Values estimated by a neural network for real and hypothetical materials.

- CdSiAs2 [I-42d, #122], Al at the Si position, Δμ at the growth limit of lowest defect ΔHf: ML-r²SCAN with HSE06 band edges (remark: further charges may be stable) formation energy with Fermi level in mid gap 0.00 eV
- Ca3BiI3 [P21/m, #11], Cl at an interstitial site: an ML model of the study of a defect (r²SCAN+rVV10, against HSE06's band edges, with one trapped carrier's self-interaction removed) (remark: further charges may be stable) defect's formation energy in mid-gap, under the growth that favours it 1.41 eV
- Al7CN8 [Cm, #8], interstitial N, Δμ at the growth limit of lowest defect ΔHf: ML-r²SCAN with HSE06 band edges (remark: further charges may be stable) formation energy with Fermi level in mid gap 3.45 eV
- Bi2V4O13 [Cmc21, #36], Te at the Bi position, Δμ at the growth limit of lowest defect ΔHf: ML-r²SCAN with HSE06 band edges (remark: further charges may be stable) formation energy with Fermi level in mid gap 0.00 eV
- Sb2S3 [Pnma, #62], interstitial Sb, Δμ at the growth limit of lowest defect ΔHf: ML-r²SCAN+rVV10 with HSE06 band edges (remark: further charges may be stable) formation energy with Fermi level in mid gap 1.26 eV
- Mg3MoN4 [Pmn21, #31], Ge at the N position: an ML model of the study of a defect (r²SCAN, against HSE06's band edges) (remark: further charges may be stable) defect's formation energy in mid-gap, under the growth that favours it 4.74 eV
- SiS2 [I-42d, #122], Al at the Si position: an ML model of the study of a defect (r²SCAN, against HSE06's band edges, with one trapped carrier's self-interaction removed) (remark: further charges may be stable) defect's formation energy in mid-gap, under the growth that favours it -0.01 eV
- alumotantite (AlTaO4), Fe at an interstitial site: an ML model of the study of a defect (r²SCAN, against HSE06's band edges) (remark: further charges may be stable) defect's formation energy in mid-gap, under the growth that favours it 0.15 eV
- MgSiN2 [Pna21, #33], Sm at the Mg position, Δμ at the growth limit of lowest defect ΔHf: ML-r²SCAN with HSE06 band edges (remark: further charges may be stable) formation energy with Fermi level in mid gap 1.39 eV
- HfZrO4 [P-1], Ga on Hf's site, in the growth that favours it most: ML-r²SCAN with HSE06 band edges (remark: further charges may be stable) formation energy with Fermi level in mid gap 0.99 eV
- HgIn4P4S [R3m, #160], H at an interstitial site, Δμ at the growth limit of lowest defect ΔHf: ML-r²SCAN+rVV10 with HSE06 band edges (remark: further charges may be stable) formation energy with Fermi level in mid gap 1.02 eV
- Ge(SO3)2 [P21/c, #14], Cl at the O position, Δμ at the growth limit of lowest defect ΔHf: ML-r²SCAN with HSE06 band edges (remark: further charges may be stable) formation energy with Fermi level in mid gap 2.43 eV
- Cs4OsO6 [R-3c], Ca on Os's site: an ML model of the study of a defect (r²SCAN, against HSE06's band edges) (remark: further charges may be stable) defect's formation energy in mid-gap, under the growth that favours it 3.66 eV
- SrCu2GeS4 [P3121], Cu on Sr's site, in the growth that favours it most: ML-r²SCAN with HSE06 band edges (remark: further charges may be stable) formation energy with Fermi level in mid gap 1.12 eV
- AgInP2O7 [P21/c, #14], Ag-site vacancy, Δμ at the growth limit of lowest defect ΔHf: ML-r²SCAN with HSE06 band edges (remark: further charges may be stable) formation energy with Fermi level in mid gap -0.08 eV
- ZnPbO3 [C2/c, #15], interstitial Zn, Δμ at the growth limit of lowest defect ΔHf: ML-r²SCAN with HSE06 band edges (remark: further charges may be stable) formation energy with Fermi level in mid gap -0.32 eV
- In4GeS4 [Pa-3, #205], Cr at the In position: an ML model of the study of a defect (r²SCAN, against HSE06's band edges, with one trapped carrier's self-interaction removed) (remark: further charges may be stable) defect's formation energy in mid-gap, under the growth that favours it 1.69 eV
- CuSbS2 [Pnma], V on Cu's site, in the growth that favours it most: ML-r²SCAN+rVV10 with HSE06 band edges (remark: further charges may be stable) formation energy with Fermi level in mid gap 1.76 eV
- polar orthorhombic ZrO2, P at the O position: an ML model of the study of a defect (r²SCAN, against HSE06's band edges) (remark: further charges may be stable) defect's formation energy in mid-gap, under the growth that favours it 3.79 eV
- Ba3PtZrSe4S2 [Cc, #9], Na at the Ba position: an ML model of the study of a defect (r²SCAN, against HSE06's band edges, with one trapped carrier's self-interaction removed) (remark: further charges may be stable) defect's formation energy in mid-gap, under the growth that favours it 0.27 eV
- BaIn2O4 [P21/c, #14], F at the O position, Δμ at the growth limit of lowest defect ΔHf: ML-r²SCAN with HSE06 band edges (remark: further charges may be stable) formation energy with Fermi level in mid gap -0.71 eV
- orthorhombic CaGe2O5, interstitial O, Δμ at the growth limit of lowest defect ΔHf: ML-r²SCAN with HSE06 band edges (remark: further charges may be stable) formation energy with Fermi level in mid gap 3.33 eV
- LiBaScSe3 [Cmcm], Fe on Li's site, in the growth that favours it most: ML-r²SCAN+rVV10 with HSE06 band edges (remark: further charges may be stable) formation energy with Fermi level in mid gap 0.15 eV
- Sr3ZrO5 [Pmc21, #26], Y at the Sr position: an ML model of the study of a defect (r²SCAN, against HSE06's band edges) (remark: further charges may be stable) defect's formation energy in mid-gap, under the growth that favours it -1.36 eV
- Al5P3Te3 [Cc, #9], Ti at the Al position: an ML model of the study of a defect (r²SCAN, against HSE06's band edges) (remark: further charges may be stable) defect's formation energy in mid-gap, under the growth that favours it 1.58 eV
- MgCdSiS4 [I-4, #82], Li at the Mg position: an ML model of the study of a defect (r²SCAN+rVV10, against HSE06's band edges, with one trapped carrier's self-interaction removed) (remark: further charges may be stable) defect's formation energy in mid-gap, under the growth that favours it 0.05 eV
- CaMg3(HfO3)4 [R32, #155], interstitial Mg, Δμ at the growth limit of lowest defect ΔHf: ML-r²SCAN with HSE06 band edges (remark: further charges may be stable) formation energy with Fermi level in mid gap -1.21 eV
- Ca23PdSn4O32 [Cmmm, #65], Sn-site vacancy, Δμ at the growth limit of lowest defect ΔHf: ML-r²SCAN with HSE06 band edges (remark: further charges may be stable) formation energy with Fermi level in mid gap 3.19 eV
- GeSiS3 [P21/c, #14], As at the Si position, Δμ at the growth limit of lowest defect ΔHf: ML-r²SCAN+rVV10 with HSE06 band edges (remark: further charges may be stable) formation energy with Fermi level in mid gap 1.30 eV
- Sn3GeO8 [Immm], interstitial Co: an ML model of the study of a defect (r²SCAN, against HSE06's band edges) (remark: further charges may be stable) defect's formation energy in mid-gap, under the growth that favours it -0.44 eV
- NaSbS2 [C2/c, #15], Sn at the Sb position, Δμ at the growth limit of lowest defect ΔHf: ML-r²SCAN with HSE06 band edges (remark: further charges may be stable) formation energy with Fermi level in mid gap 0.05 eV
- Tb2O2Te [I4/mmm, #139], interstitial Tb, Δμ at the growth limit of lowest defect ΔHf: ML-r²SCAN with HSE06 band edges (remark: further charges may be stable) formation energy with Fermi level in mid gap 4.35 eV